At the ML-r2SCAN+rVV10 level, amorphous Ge0.09Si0.35Te0.56 (remark: a learned potential made the glass) shows an elastic modulus (E) of 22.6 GPa.

At the ML-r2SCAN+rVV10 level, amorphous Y76Al24 oxynitride with 35% N (remark: a learned potential made the glass) shows an elastic modulus (E) of 115 GPa.

At the ML-r2SCAN+rVV10 level, amorphous Zn0.55Zr0.45O1.45 (remark: a learned potential made the glass) shows an elastic modulus (E) of 114 GPa.

According to ML-r2SCAN+rVV10, amorphous silicon aluminum oxynitride (Al/(Si+Al) = 0.08, N/(N+O) = 0.74) (remark: a learned potential made the glass) has an elastic modulus (E) of 215 GPa.

According to ML-r²SCAN, amorphous Fe81P9Ta10 (remark: a learned potential made the glass; the modulus is about 15% above a fully relaxed glass's) has an elastic modulus (E) of 149 GPa.

According to ML-r2SCAN+rVV10, amorphous Si57B21Ti12Al10 oxide (remark: a learned potential made the glass) has an elastic modulus (E) of 57 GPa.

According to ML-r2SCAN+rVV10, amorphous Ge40Ga37Sn17Hf6 oxide (remark: a learned potential made the glass) has an elastic modulus (E) of 95 GPa.

At the ML-r2SCAN+rVV10 level, amorphous Ga0.39Ti0.35Si0.14Pb0.12O1.69 (remark: a learned potential made the glass) shows an elastic modulus (E) of 81 GPa.